Neither calculated nor measured, every value below is a machine-learned model's estimate of what the named method would find. Some random noise has been added.

Using ML-HSE06, we find that the binding energy for the nearest-neighbour pair of an interstitial N atom and one Ru atom in an interstitial position in TiO2 (P42/mnm) (remark: all defects neutral) is 3.21 eV.
Within ML-r2SCAN, the segregation energy (energy change on moving the dopant from inside the semiconductor to its most stable interface site) for the O_i defect at the plane of contact between Gd and Si(001) (remark: an idealized interface) comes to -1.37 eV.
Method: ML-r2SCAN; property: work of separation after relaxation; structure: an interface holding a sheet density of 9.9e14 H atoms per cm² between Mo(110) and TaN-ended Ta2N(10-11) (ε-Fe2N structure) (remark: not checked against measurements); value: 2.0 J/m2.
[ML-HSE06] The pairwise binding energy for a pair of adjacent defects in α-Al2O3 comprising a single Ta atom replacing Al and Mg at a site normally held by Al (remark: all defects neutral) is about 6.3 eV.
Question: For the Mo(110)/TaN-ended Ta2N(10-11) (ε-Fe2N structure) junction incorporating 7.8e14 B atoms per square centimetre (remark: this method has passed no lab check, and failed one on pairs that react), what is the relaxed work of separation (cost per unit area of detaching the film, with the impurity on the more favourable face) in ML-r2SCAN+rVV10? Answer: 3.7 J/m2.
As for the first-neighbour pair formed by an interstitial Al atom and Zn occupying one Ge site in SiGe (remark: all defects neutral), the pair binding energy with ML-HSE06 comes out at 2.3 eV.
Based on ML-r2SCAN+rVV10, the relaxed separation work for orthorhombic perovskite-type NaTaO3(120) coated with Pt(001), with 2.7e14 atoms/cm² of C at the boundary (remark: this method failed a lab check: a work of adhesion's change between two substrates) is estimated at 0.7 J/m².
Checked the ML-HSE06 pair binding energy (energy of the isolated neutral defects minus that of the neutral pair) for the Mn-on-Ge substitution paired with Re at a site normally held by Ge at nearest-neighbour distance in Ge and got 1.77 eV.
For one Cr atom in an interstitial position trapped by the SnV complex in Ge, we find the ML-HSE06 sequential binding energy (energy with which the preformed neutral cluster holds one further neutral interstitial) to be 2.9 eV.
The short answer is that the ML-HSE06 pair binding energy for the V_O defect with Br at a site normally held by O as its nearest neighbour in anatase TiO2 (remark: all defects neutral) is about 0.00 eV.
For the Be-on-Si substitution at the interface between amorphous Y0.8Ta0.2O1.7 and SiGe3(001) (remark: an idealized interface; a learned potential made the glass), the energy of segregation (dopant at the optimal interface site minus dopant in the semiconductor) expected from ML-r2SCAN is -0.12 eV.
